Estimated by a model fitted to DFT

crystal	space group	case	functional	migration barrier [eV]
AlN	#186	migration of the Cd interstitial, wurtzite, q=+2	estimated DFT-r2SCAN	0.96
MgO	Fm-3m	Pt migration by the interstitial mechanism, rock-salt, charge 0	ML-estimated DFT-r2SCAN	0.81
ZnGaInO<sub>4</sub>	#10	migration of the Pt interstitial, ordered crystalline, q=+1	ML-DFT-r2SCAN	1.06
TiO<sub>2</sub>	#136	vacancy-assisted diffusion of substitutional Y on Ti sites, rutile, q=-5	surrogate DFT-r2SCAN	2.02
Ag	#225	vacancy-assisted diffusion of substitutional O on Ag sites, fcc	ML-DFT-r2SCAN	0.44
ZnO	#186	vacancy-assisted diffusion of substitutional Re on Zn sites, wurtzite, q=-1	ML-predicted DFT-r2SCAN	1.82
Pt	#225	vacancy-assisted diffusion of substitutional Cr on Pt sites, fcc	ML-estimated DFT-r2SCAN	1.25
InP	#216	migration of the N interstitial, zinc-blende, q=+2	estimated DFT-HSE06	1.67